Task: estimate the ML-r2SCAN result for NaOTi<sub>4</sub> (space group Pnnm).
Answer: cohesive energy per atom 4.6 eV per atom

Task: estimate the ML-r2SCAN+rVV10 result for B<sub>2</sub>SbSe<sub>6</sub> (space group P2/c).
Answer: cohesive energy per atom 3.7 eV per atom